Rough figures, taken from calculations and perturbed at random

Calculations on a complex of an Al_Hf substitution and aluminum replacing a hafnium atom in polar orthorhombic HfO2 with approximate HSE06 yield a binding energy for E_F pinned at the conduction band's bottom of 0.15 eV.